According to ML-DFT-HSE06, N on Ge's site in BeGeN2 (Pna21) (remark: further charges may be stable) has a transition level above valence band (0/-1) of 3.0 eV.
At the ML-r2SCAN+rVV10 with HSE06 band edges level, an interstitial Cu atom in Na2Se (sodium selenide) (Fm-3m) (at the allowed chemical potentials that minimize its formation energy) (remark: further charges may be stable) shows a formation energy with Fermi level in mid gap of 1.4 eV.
At the ML-RPBE level, the (11-20) surface plane of Fe2 N2 Nb1 (P-3) shows an adsorption energy of H by RPBE of -0.5 eV.
According to ML-DFT-r2SCAN, Br1 Cl7 F16 Rh4 Tl8 (I222) has a hole mass of 7 m_e.
At the ML-r2SCAN with HSE06 band edges level, a K-site vacancy in K4 O4 Ti1 (P-1) (at the allowed chemical potentials that minimize its formation energy) (remark: further charges may be stable) shows a formation energy with Fermi level in mid gap of 0.2 eV.
At the ML-r2SCAN+rVV10 with HSE06 band edges level, 4H-CdBr2(0001) grown on cubic GaN(110) shows a valence offset (film less substrate) of -1.6 eV.
According to an ML model of the study of adsorption in HSE06 (starting from r2SCAN's structures), the (21-30) surface plane of Bi1 Cu3 (P63/mmc) has an adsorption energy of H by HSE06 of -0.2 eV.
According to ML-HSE06 + SOC, the In0.4375Al0.5625As0.625P0.375/Ga0.9375In0.0625As heterojunction (substrate: In0.5625Al0.4375P(001)) (remark: this method failed a lab check) has a hole barrier from the first layer into the second of -0.4 eV.
At the ML-HSE06 + SOC level, InAs/Al0.1875In0.8125As on InP(001) (remark: this method failed a lab check) shows a hole barrier from the first layer into the second of 0.2 eV.
At the ML-DFT-r2SCAN level, Ag3 F8 Li3 Zn1 (R-3m) shows an electron effective mass of 0.6 electron masses.
At the ML-r2SCAN+rVV10 with HSE06 band edges level, polar orthorhombic hafnia-structured HfO2(110) covered by Co(0001) shows an electron barrier of 2.8 eV.
At the ML-DFT-r2SCAN level, the (11-1) surface plane of Al1 Na2 O5 Ta1 (Cc) (from the bulk band edges) shows an ionization energy of 5.9 eV.
At the ML model of a dielectric-dependent hybrid + SOC level, KTa0.5Sb0.5O3/NaTa0.5Sb0.5O3 on PrScO3(001) (remark: this method failed a lab check) shows a hole barrier from the first layer into the second of 0.0 eV.
At the ML-DFT-HSE06 level, Ta3Ni21B8 (P21/m) shows a predicted band gap of 0.0 eV.
According to ML-DFT-r2SCAN, a dilute La solute in Mo (Im-3m) has a heat of solution from its element of 3.4 eV.
At the ML-DFT-r2SCAN level, amorphous Pt77Hf18Si5 oxynitride with 14% N (remark: a learned potential made the glass) shows a static dielectric constant of 16.